Compound & Symmetry & Case & Functional & Remark & Result \\
\hline
MgGeTe2 & I-42d & magnesium vacancy, optimal growth conditions for forming the defect & ML-r²SCAN+rVV10 with HSE06 band edges & further charges may be stable & formation energy (E_F = E_g/2) 0.03 eV \\
MgS & R3m & phosphorus incorporated on the sulfur sublattice, optimal growth conditions for forming the defect & ML-r²SCAN with HSE06 band edges & further charges may be stable & formation energy (E_F = E_g/2) 1.47 eV \\
Ag2BeSnSe4 & I-42m & aluminum incorporated on the beryllium sublattice, optimal growth conditions for forming the defect & ML-r²SCAN+rVV10 with HSE06 band edges & further charges may be stable & formation energy (E_F = E_g/2) 0.21 eV \\
MgCN2 & R-3m & nickel incorporated on the magnesium sublattice, optimal growth conditions for forming the defect & ML-r²SCAN with HSE06 band edges & further charges may be stable & formation energy (E_F = E_g/2) 2.37 eV \\
Na2PtSe2 & Cmc21 & Sc on Pt's site, in the growth that favours it most & ML-r²SCAN with HSE06 band edges & further charges may be stable & formation energy (E_F = E_g/2) 1.61 eV \\
Ag2Ga2TeSe3 & C2 & interstitial hydrogen atom, optimal growth conditions for forming the defect & ML-r²SCAN+rVV10 with HSE06 band edges & further charges may be stable & formation energy (E_F = E_g/2) 1.56 eV \\
K2NaP & P6_3/mmc & potassium vacancy, optimal growth conditions for forming the defect & ML-r²SCAN with HSE06 band edges & further charges may be stable & formation energy (E_F = E_g/2) 0.59 eV \\
CdZn4Se4S & Imm2 & praseodymium incorporated on the cadmium sublattice, optimal growth conditions for forming the defect & ML-r²SCAN with HSE06 band edges & further charges may be stable & formation energy (E_F = E_g/2) 1.09 eV \\
BeSiAs2 & I-42d & aluminum incorporated on the beryllium sublattice, optimal growth conditions for forming the defect & ML-r²SCAN with HSE06 band edges & further charges may be stable & formation energy (E_F = E_g/2) 0.52 eV \\
SiO2 & C2/c & interstitial fluorine atom & an ML model of the study of a defect (r²SCAN, against HSE06's band edges) & further charges may be stable & energy of formation of the defect with the Fermi energy at the gap centre, in the growth limit that favours it 1.51 eV \\
Na2Ga2Te3S & C2 & magnesium incorporated on the gallium sublattice, optimal growth conditions for forming the defect & ML-r²SCAN+rVV10 with HSE06 band edges & further charges may be stable & formation energy (E_F = E_g/2) 0.62 eV \\
ordered Mg0.2Zn0.8S & P3m1 & germanium incorporated on the sulfur sublattice, optimal growth conditions for forming the defect & ML-r²SCAN with HSE06 band edges & further charges may be stable & formation energy (E_F = E_g/2) 2.60 eV \\
K2Li4SbAs & Pmm2 & strontium incorporated on the potassium sublattice, optimal growth conditions for forming the defect & ML-r²SCAN+rVV10 with HSE06 band edges & further charges may be stable & formation energy (E_F = E_g/2) 0.22 eV \\
CdZnS2 & P-4m2 & Li on Zn's site & an ML model of the study of a defect (r²SCAN, against HSE06's band edges) & further charges may be stable & energy of formation of the defect with the Fermi energy at the gap centre, in the growth limit that favours it 0.10 eV \\
Y3CuSiS7 & P6_3 & interstitial sulfur, optimal growth conditions for forming the defect & ML-r²SCAN+rVV10 with HSE06 band edges & further charges may be stable & formation energy (E_F = E_g/2) 1.97 eV \\
Sr3Ca2ZnAs4 & R3m & As on Zn's site, in the growth that favours it most & ML-r²SCAN with HSE06 band edges & further charges may be stable & formation energy (E_F = E_g/2) 1.19 eV \\
TiO2 & P4_2/mnm & iron incorporated on the titanium sublattice, optimal growth conditions for forming the defect & ML-r²SCAN with HSE06 band edges & further charges may be stable & formation energy (E_F = E_g/2) 0.45 eV \\
Pr3ScO6 & R-3 & interstitial H & an ML model of the study of a defect (r²SCAN, against HSE06's band edges) & further charges may be stable & energy of formation of the defect with the Fermi energy at the gap centre, in the growth limit that favours it 0.89 eV \\
BaCu2Se2 & Pnma & silver incorporated on the barium sublattice, optimal growth conditions for forming the defect & ML-r²SCAN with HSE06 band edges & further charges may be stable & formation energy (E_F = E_g/2) 0.04 eV \\
TmCuB5O10 & Ibam & interstitial copper, optimal growth conditions for forming the defect & ML-r²SCAN with HSE06 band edges & further charges may be stable & formation energy (E_F = E_g/2) 2.15 eV \\
FeSbSe & P21/c & Se vacancy, in the growth that favours it most & ML-r²SCAN with HSE06 band edges & further charges may be stable & formation energy (E_F = E_g/2) 2.37 eV \\
CaBaSi & Pnma & potassium incorporated on the barium sublattice, optimal growth conditions for forming the defect & ML-r²SCAN with HSE06 band edges & further charges may be stable & formation energy (E_F = E_g/2) 0.49 eV \\
Na2Li3GaS4 & C222_1 & lithium vacancy, optimal growth conditions for forming the defect & ML-r²SCAN+rVV10 with HSE06 band edges & further charges may be stable & formation energy (E_F = E_g/2) 0.00 eV \\
ZnBe3Te4 & Pm & zinc on the tellurium site, optimal growth conditions for forming the defect & ML-r²SCAN with HSE06 band edges & further charges may be stable & formation energy (E_F = E_g/2) 3.21 eV \\
Sr3Ga4O9 & P-1 & interstitial hydrogen atom & an ML model of the study of a defect (r²SCAN, against HSE06's band edges) & further charges may be stable & energy of formation of the defect with the Fermi energy at the gap centre, in the growth limit that favours it 0.14 eV \\
Ba2FeAs2 & Ibam & iron vacancy, optimal growth conditions for forming the defect & ML-r²SCAN+rVV10 with HSE06 band edges & further charges may be stable & formation energy (E_F = E_g/2) 0.67 eV \\
Sn3ZrO8 & Immm & Al on Zr's site & an ML model of the study of a defect (r²SCAN, against HSE06's band edges) & further charges may be stable & energy of formation of the defect with the Fermi energy at the gap centre, in the growth limit that favours it 1.39 eV \\
C5H3N3OS & C2/c & europium incorporated on the nitrogen sublattice, optimal growth conditions for forming the defect & ML-r²SCAN with HSE06 band edges & further charges may be stable & formation energy (E_F = E_g/2) 3.54 eV \\
In4As3P & P-43m & Cd on In's site, in the growth that favours it most & ML-r²SCAN+rVV10 with HSE06 band edges & further charges may be stable & formation energy (E_F = E_g/2) 0.55 eV \\
Zn2SnSiP4 & I-4 & Cr on Zn's site & an ML model of the study of a defect (r²SCAN, against HSE06's band edges) & further charges may be stable & energy of formation of the defect with the Fermi energy at the gap centre, in the growth limit that favours it 1.12 eV \\
MoOS & P6_3mc & sulfur on the oxygen site, optimal growth conditions for forming the defect & ML-r²SCAN+rVV10 with HSE06 band edges & further charges may be stable & formation energy (E_F = E_g/2) 0.57 eV \\